Surrogate-model predictions

We ran ML-DFT (r2SCAN) on Mg migration by the interstitial mechanism in SiC in P63mc (4H, charge 0) and found that its migration barrier is 2.11 eV.
We ran ML-estimated hybrid DFT (HSE06) on F$_{i}$–Se$_{P}$ in indium(III) phosphide and found that its pairing energy (> 0 is attractive) for neutral defects is 1.54 eV.